the Ta-Fe-Co-Mg compound Ta<sub>3</sub>Fe<sub>7</sub>CoMg in P3m1 was studied in ML-DFT (r2SCAN), where its formation enthalpy with spin-orbit coupling equals -0.04 eV per atom.
Within ML-DFT (r2SCAN), the zirconium manganese gallium telluride ZrMn<sub>6</sub>GaTe<sub>5</sub> in P-6m2 is found to have a formation enthalpy with spin-orbit coupling of -0.44 eV per atom.
Within ML-r2SCAN+rVV10, Al<sub>2</sub>RhIO<sub>8</sub> in Aea2 is found to have a formation enthalpy with spin-orbit coupling of -1.73 eV per atom.
BaCaSi in P-4m2 was studied in ML-DFT (r2SCAN), where its formation enthalpy with spin-orbit coupling equals -0.49 eV per atom.
Within ML-DFT (r2SCAN), the Mo-Cr-Co compound MoCrCo<sub>12</sub> in P-6 is found to have a formation enthalpy with spin-orbit coupling of 0.11 eV per atom.
Within ML-DFT (r2SCAN), the Mn-Ir-Cu-Ga compound MnIrCuGa in F-43m is found to have a formation enthalpy with spin-orbit coupling of -0.33 eV per atom.
the Co-Pd-Cu compound Co<sub>8</sub>PdCu<sub>3</sub> in P4/mmm was studied in ML-DFT (r2SCAN), where its formation enthalpy with spin-orbit coupling equals 0.06 eV per atom.
CoHgPd4S3 in R-3m was studied in ML-r2SCAN+rVV10, where its formation enthalpy with spin-orbit coupling equals -0.30 eV per atom.
Within ML-DFT (r2SCAN), the In-Pt-Co compound InPt<sub>7</sub>Co<sub>2</sub> in I4/mmm is found to have a formation enthalpy with spin-orbit coupling of -0.21 eV per atom.
Within ML-DFT (r2SCAN), ZnBi2F8 in C2/m is found to have a formation enthalpy with spin-orbit coupling of -2.45 eV per atom.
the Ag-Mn-Pt compound AgMn<sub>2</sub>Pt<sub>9</sub> in P4/mmm was studied in ML-DFT (r2SCAN), where its formation enthalpy with spin-orbit coupling equals -0.31 eV per atom.
Within ML-DFT (r2SCAN), the Cu-Mn-Hf-Ag compound CuMnHfAg in F-43m is found to have a formation enthalpy with spin-orbit coupling of 0.03 eV per atom.